Estimated by a model fitted to DFT

Calculations on the orthorhombic FeP2 (010)/orthorhombic Cu2CdSiS4 (010) interface with ML-estimated r²SCAN+rVV10 yield a work of separation of 0.76 J/m². With ML-estimated r²SCAN+rVV10, we obtain for Fm-3m TaN(100) on Fddd TiGe2(010) a work of separation of 2.07 J/m². Calculations on the tetragonal TaMoN (001)/TiSi2 (021) [Cmcm] interface with ML-estimated r²SCAN+rVV10 yield a work of separation of 1.57 J/m². Calculations on I4/mcm Mo2B(211) on Pm-3m MgAu(100) with ML-estimated r²SCAN+rVV10 yield a work of separation of 2.71 J/m². With ML-estimated r²SCAN+rVV10, we obtain for the cubic Li2Te (111)/hexagonal MoSe2 (0001) interface a work of separation of 0.32 J/m². With ML-estimated r²SCAN+rVV10, we obtain for the tetragonal InBi (001)/tetragonal MoO2 (001) interface a work of separation of 1.07 J/m². Calculations on the rhombohedral KDyS2 (0001)/orthorhombic Ca3GeO (110) interface with ML-estimated r²SCAN+rVV10 yield a work of separation of 0.41 J/m². With ML-estimated r²SCAN+rVV10, we obtain for the trigonal Ag2F (01-11)/hexagonal NaO (10-10) interface (remark: this method failed a lab check: work of separation) a work of separation of 1.44 J/m². With ML-estimated r²SCAN+rVV10, we obtain for Pm-3m PbTiO3(100) on Cmc21 Ca3Ti2O7(100) a work of separation of 2.85 J/m². Calculations on Fd-3m TiW(110) [bcc (110)] on Fm-3m Cu(100) with ML-estimated r²SCAN+rVV10 yield a work of separation of 4.23 J/m². With ML-estimated r²SCAN+rVV10, we obtain for the cubic TiRe (110)/tetragonal Pd4S (100) interface a work of separation of 4.87 J/m². With ML-estimated r²SCAN+rVV10, we obtain for the hexagonal La (0001)/trigonal La2O2S (0001) interface (remark: this method failed a lab check: work of separation) a work of separation of 1.29 J/m². Calculations on the tetragonal Nb4N5 (001)/tetragonal Hf2Si (001) interface with ML-estimated r²SCAN+rVV10 yield a work of separation of 3.85 J/m². With ML-estimated r²SCAN+rVV10, we obtain for the cubic AuZn (111)/cubic Li (111) interface a work of separation of 2.72 J/m². With ML-estimated r²SCAN+rVV10, we obtain for the rhombohedral SrCN2 (01-12)/tetragonal CuGaSe2 (110) interface a work of separation of 0.91 J/m². Calculations on the cubic Mo3Ga (110)/hexagonal Dy (0001) interface with ML-estimated r²SCAN+rVV10 yield a work of separation of 3.62 J/m².